Machine-learning estimates for real and hypothetical materials (not calculations)

formula; method; remark; estimated Tauc gap [eV]
amorphous Ir85Lu9Sr6 oxide; ML-r²SCAN with HSE06's shift; "a learned potential made the glass; this method failed a lab check"; 3.62
amorphous Fe88Zr12 oxide; ML-r²SCAN with HSE06's shift; "a learned potential made the glass; this method failed a lab check"; 3.90
amorphous TiO2-doped SnO2 (21 mol% TiO2); ML-r²SCAN with HSE06's shift; "a learned potential made the glass; this method failed a lab check"; 3.03
a-Si0.67P0.33O0.57N1.06; ML-r²SCAN with HSE06's shift; "a learned potential made the glass; this method failed a lab check"; 4.92
amorphous Hf57Al35Ti8 oxide; ML-r²SCAN with HSE06's shift; "a learned potential made the glass; this method failed a lab check"; 4.37
a-Al0.75Hf0.25O1.24N0.25; ML-r²SCAN with HSE06's shift; "a learned potential made the glass; this method failed a lab check"; 4.72
amorphous Sb50Hf40Y10 oxynitride with 30% N; ML-r²SCAN with HSE06's shift; "a learned potential made the glass; this method failed a lab check"; 3.04
a-Te73P18Se9; ML-r²SCAN with HSE06's shift; "a learned potential made the glass; this method failed a lab check"; 0.55
a-Y2O3-SiO2-Ta2O5 (molar ratio 32.1:54:13.9); ML-r²SCAN with HSE06's shift; "a learned potential made the glass; this method failed a lab check"; 5.35
amorphous Si56Fe44 oxide; ML-r²SCAN with HSE06's shift; "a learned potential made the glass; this method failed a lab check"; 4.54
amorphous In19Ba66Se15; ML-r²SCAN with HSE06's shift; "a learned potential made the glass; this method failed a lab check"; 1.75
a-GeO2-SnO2-Ga2O3 (molar ratio 52.9:41.3:5.8); ML-r²SCAN with HSE06's shift; "a learned potential made the glass; this method failed a lab check"; 3.02
amorphous Co79Al16La5 oxide; ML-r²SCAN with HSE06's shift; "a learned potential made the glass; this method failed a lab check"; 3.84
a-La0.9Al0.1O0.88N0.41; ML-r²SCAN with HSE06's shift; "a learned potential made the glass; this method failed a lab check"; 2.94
amorphous Si13S50Se37; ML-r²SCAN with HSE06's shift; "a learned potential made the glass; this method failed a lab check"; 1.93
a-Ge0.78Al0.11Si0.11O0.78N0.78; ML-r²SCAN with HSE06's shift; "a learned potential made the glass; this method failed a lab check"; 3.54
amorphous Ge25Ga11Se64; ML-r²SCAN with HSE06's shift; "a learned potential made the glass; this method failed a lab check"; 1.51
a-Nb2O5-HfO2 (33.3 mol% HfO2, balance Nb2O5); ML-r²SCAN with HSE06's shift; "a learned potential made the glass; this method failed a lab check"; 4.21
a-SiO2-ZrO2-B2O3 (molar ratio 68.1:23.8:8.1); ML-r²SCAN with HSE06's shift; "a learned potential made the glass; this method failed a lab check"; 5.97
a-HfO2-SnO2 (28 mol% SnO2, balance HfO2); ML-r²SCAN with HSE06's shift; "a learned potential made the glass; this method failed a lab check"; 4.32
a-Al65Ge27Se8; ML-r²SCAN with HSE06's shift; "a learned potential made the glass; this method failed a lab check"; 1.50
amorphous Y50Hf21Si18La11 oxide; ML-r²SCAN with HSE06's shift; "a learned potential made the glass; this method failed a lab check"; 5.69
amorphous Mo62Na25P11Ta2 oxide; ML-r²SCAN with HSE06's shift; "a learned potential made the glass; this method failed a lab check"; 4.12
a-GeO2-Y2O3-SiO2 (molar ratio 61.3:22.7:16); ML-r²SCAN with HSE06's shift; "a learned potential made the glass; this method failed a lab check"; 5.01
a-Te36Se35Sc29; ML-r²SCAN with HSE06's shift; "a learned potential made the glass; this method failed a lab check"; 1.32
a-ZrO2-SiO2-La2O3 (molar ratio 68.7:28.7:2.6); ML-r²SCAN with HSE06's shift; "a learned potential made the glass; this method failed a lab check"; 5.35
a-Si0.66Sc0.34O1.26N0.38; ML-r²SCAN with HSE06's shift; "a learned potential made the glass; this method failed a lab check"; 4.88
a-La2O3-ZrO2-BaO (molar ratio 41.8:48.2:9.9); ML-r²SCAN with HSE06's shift; "a learned potential made the glass; this method failed a lab check"; 5.14
amorphous Si53Y29B18 oxide; ML-r²SCAN with HSE06's shift; "a learned potential made the glass; this method failed a lab check"; 6.59
amorphous Hf36Zr25Al24Si15 oxynitride with 9% N; ML-r²SCAN with HSE06's shift; "a learned potential made the glass; this method failed a lab check"; 4.55
a-SiO2-GeO2-Na2O (molar ratio 78.5:16.8:4.7); ML-r²SCAN with HSE06's shift; "a learned potential made the glass; this method failed a lab check"; 5.96
amorphous Hf48Al27Zr25 oxide; ML-r²SCAN with HSE06's shift; "a learned potential made the glass; this method failed a lab check"; 5.39